RbFeF4 (rubidium tetrafluoroferrate(III)) in Cmcm / ML-HSE06 / electronic permittivity 2.24
film of I4/mmm In(110) on P63/m Sr3GaN3(0001) / ML-r2SCAN+rVV10 with HSE06 band edges (remark: this method failed a lab check) / electron barrier -0.39 eV